# Learned estimates of DFT results for real and hypothetical materials (not first-principles results)

amorphous Si94Ca6 oxynitride with 12% N / ML-r2SCAN+rVV10 (remark: a learned potential made the glass) / Young's modulus: 84 GPa
amorphous Ti34Hf28Ta22Zr16 oxide / ML-r2SCAN+rVV10 (remark: a learned potential made the glass) / Young's modulus: 123 GPa
amorphous Al0.64W0.36O1.384N0.437 / ML-r2SCAN+rVV10 (remark: a learned potential made the glass) / Young's modulus: 121 GPa
amorphous Al0.86Zr0.09Sr0.05O1.387N0.089 / ML-r2SCAN+rVV10 (remark: a learned potential made the glass) / Young's modulus: 149 GPa
amorphous Zr58N42 (2.044 g/cm3) / ML-r2SCAN+rVV10 (remark: a learned potential made the glass) / Young's modulus: 161 GPa
amorphous Co74Hf10B16 / ML-r²SCAN (remark: a learned potential made the glass; the modulus is about 15% above a fully relaxed glass's) / Young's modulus: 166 GPa
amorphous W56H44 at 1.951 g/cm³ / ML-r2SCAN+rVV10 (remark: a learned potential made the glass) / Young's modulus: 191 GPa
amorphous 65Al2O3·27Lu2O3·8Sc2O3 / ML-r2SCAN+rVV10 (remark: a learned potential made the glass) / Young's modulus: 133 GPa
amorphous 77Ta2O5·14Y2O3·9Al2O3 / ML-r2SCAN+rVV10 (remark: a learned potential made the glass) / Young's modulus: 95 GPa
amorphous Ga30Si16Te54 / ML-r2SCAN+rVV10 (remark: a learned potential made the glass) / Young's modulus: 30.5 GPa
amorphous K28Sb24Te48 / ML-r2SCAN+rVV10 (remark: a learned potential made the glass) / Young's modulus: 19.7 GPa
amorphous Fe77Nb7B16 / ML-r²SCAN (remark: a learned potential made the glass; the modulus is about 15% above a fully relaxed glass's) / Young's modulus: 162 GPa
amorphous Si58Ge31Na11 oxide / ML-r2SCAN+rVV10 (remark: a learned potential made the glass) / Young's modulus: 57 GPa
amorphous As49Se51 / ML-r2SCAN+rVV10 (remark: a learned potential made the glass) / Young's modulus: 15.9 GPa
amorphous Si0.79Y0.15Al0.06O0.928N0.645 / ML-r2SCAN+rVV10 (remark: a learned potential made the glass) / Young's modulus: 136 GPa
amorphous LaO0.629N0.581 / ML-r2SCAN+rVV10 (remark: a learned potential made the glass) / Young's modulus: 63 GPa
amorphous Nb71Si29 oxide / ML-r2SCAN+rVV10 (remark: a learned potential made the glass) / Young's modulus: 60 GPa
amorphous 59.6SiO2·24.2Nb2O5·16.1HfO2 / ML-r2SCAN+rVV10 (remark: a learned potential made the glass) / Young's modulus: 65 GPa
amorphous Ge55Sb15S30 / ML-r2SCAN+rVV10 (remark: a learned potential made the glass) / Young's modulus: 48.6 GPa
amorphous Fe51Pb37Bi12 oxide / ML-r2SCAN+rVV10 (remark: a learned potential made the glass) / Young's modulus: 43.8 GPa
amorphous Fe54Mo15Cu8B23 / ML-r²SCAN (remark: a learned potential made the glass; the modulus is about 15% above a fully relaxed glass's) / Young's modulus: 174 GPa
amorphous Si0.88Zr0.12O1.479N0.347 / ML-r2SCAN+rVV10 (remark: a learned potential made the glass) / Young's modulus: 95 GPa
amorphous 71.3TiO2·22.3HfO2·6.4Ta2O5 / ML-r2SCAN+rVV10 (remark: a learned potential made the glass) / Young's modulus: 124 GPa
amorphous Sn53Ga36W11 oxide / ML-r2SCAN+rVV10 (remark: a learned potential made the glass) / Young's modulus: 116 GPa